According to ML-r²SCAN + spin-orbit coupling, Gd2V2O2Se3 (C2/m) has a coefficient α of the SOC-induced valence-band spin splitting of 0.0000 eV Å. According to ML-r²SCAN + spin-orbit coupling, Sr2Sn (Fm-3m) has a coefficient α of the SOC-induced valence-band spin splitting of 0.0000 eV Å. At the ML-r²SCAN + spin-orbit coupling level, C2H10N2O6P2Bi2 (P21/c) shows a coefficient α of the SOC-induced valence-band spin splitting of 0.0000 eV Å. At the ML-r²SCAN + spin-orbit coupling level, ordered Zn0.5Cd0.5Cl2 (I41/a) shows a coefficient α of the SOC-induced valence-band spin splitting of 0.0000 eV Å. According to ML-r²SCAN + spin-orbit coupling, RbAlV2O7 (P-1) has a coefficient α of the SOC-induced valence-band spin splitting of 0.0000 eV Å. At the ML-r²SCAN + spin-orbit coupling level, H23IrC19N6O17 (P-1) shows a coefficient α of the SOC-induced valence-band spin splitting of 0.0000 eV Å. At the ML-r²SCAN + spin-orbit coupling level, AcTaO4 (P2/c) shows a coefficient α of the SOC-induced valence-band spin splitting of 0.0000 eV Å. At the ML-r²SCAN + spin-orbit coupling level, Mg2WO5 (C2/c) shows a coefficient α of the SOC-induced valence-band spin splitting of 0.0000 eV Å. According to ML-r²SCAN + spin-orbit coupling, Li31MnO8SCl15 (P4mm) has a coefficient α of the SOC-induced valence-band spin splitting of 0.0172 eV Å. According to ML-r²SCAN + spin-orbit coupling, Sr2PdO4 (R3m) has a coefficient α of the SOC-induced valence-band spin splitting of 0.0649 eV Å. According to ML-r²SCAN + spin-orbit coupling, C10H16N4O7Zn (P-1) has a coefficient α of the SOC-induced valence-band spin splitting of 0.0000 eV Å. At the ML-r²SCAN + spin-orbit coupling level, Sr8LiAs5H2 (P-3m1) shows a coefficient α of the SOC-induced valence-band spin splitting of 0.0000 eV Å.